Properties predicted by machine learning for real and hypothetical materials (not calculations)

With ML-r2SCAN+rVV10 and r2SCAN, we obtain for SeSiTe (Ima2) an electron-polaron binding energy Eb of 20 meV.
With ML-r2SCAN+U, we obtain for Cs3MnO4 (Pnma) a valence-band density-of-states effective mass of 9.2 m0.
With ML-DFT (r2SCAN), we obtain for TiZn8 (I4/mmm) an elastic constant C44 of 49.0 GPa.
Calculations on AgAlTe2(110) contacted by Mo2N(001) with ML-r2SCAN+rVV10 with HSE06 band edges (remark: this method failed a lab check) yield a φBp of 0.93 eV.
Calculations on GaPd5Se (P4/mmm) with ML-DFT (r2SCAN) yield a total DOS at the Fermi energy of 0.523 per eV per atom.
Calculations on BaB2C2 (P3) with ML-r2SCAN shifted to the HSE06 gap yield a refractive index n (λ → ∞) of 3.48.
Calculations on Ba2Mg12Ti5 (R-3m) with ML-DFT (r2SCAN) yield an atomic volume of 24.6 Å³ per atom.
With ML-DFT (r2SCAN), we obtain for SrMgTeO5 (C2/c) an electronic zero-frequency reflectivity R(0) of 0.082.
With ML-DFT (r2SCAN), we obtain for InTaZn4 (P6/mmm) a L* (CIELAB colour) of 76.2.
Calculations on In2Pd2Pt3 (C2/m) with ML-DFT (r2SCAN) yield a smallest principal plasma frequency of 4.47 eV.
Calculations on Co(VO)2(PO4)2 (C2/m) with ML-r2SCAN+U and HSE06 yield a ν of the strongest IR band of 911 cm⁻¹.
Calculations on Ga3Ni3O9Pd4Sc12 (P4_2/mmc) with ML-DFT (r2SCAN) yield a root mean square (RMS) electron velocity on the Fermi surface of 4.17 ×10⁵ m/s.